Estimates, from a fitted model

ML-estimated linear thermal expansion coefficient [10⁻⁶ K⁻¹]:
K2BaSe2O8: 26.7
intermetallic VGa$_2$: 13.0
hafnium lead oxide Hf$_3$PbO$_8$: 5.6
barium magnesium nitride BaMg$_2$N$_2$: 11.4
vanadium calcium oxide V$_4$CaO$_7$: 11.2
Cu4Au: 15.4
tin titanium oxide Sn$_{0.7}$Ti$_{0.3}$O$_2$: 5.1
Hf(TeO$_4$)$_2$ [No. 198]: 0.6
intermetallic Sc$_{0.82}$Yb$_{0.18}$: 11.8
RbNaTe$_{0.95}$Se$_{0.05}$ [No. 129]: 33.1
NaH$_3$SeO$_5$: 27.8
Cd$_{0.2}$TePb$_{0.8}$: 20.7
Sr$_3$Fe$_3$Ge$_6$Au$_2$O$_{21}$: 6.3
Ni2TiO4: 9.7
Cs6Y2HgAuF17: 22.2
Ti$_3$GaCN: 8.4
Al$_2$Cu$_3$Si$_3$O$_{12}$: 5.7
intermetallic Zr$_{11}$Pt$_8$: 9.9
Gd$_3$O$_6$Rh: 9.3
LuC6O6 [R-3c]: 12.5
BaZn$_2$Ge$_2$O$_7$: 7.6
Pr2SiSn2S7: 12.7
B0.98Ge0.02Pb3: 19.5
AgFeGe$_2$O$_6$: 7.6